Estimates from a network trained on simulations (not first-principles results):

According to ML-r²SCAN+rVV10, Sr6CdGeP6 (space group #146) has an estimated E_gap of 0.96 eV. According to ML-HSE06+SOC, the Al0.8125Ga0.1875As0.4375Sb0.5625/In0.875Al0.125As0.3125P0.6875 heterojunction on InP(110) (remark: this method failed a lab check) has a valence band offset of the first layer with respect to the second layer of 0.47 eV.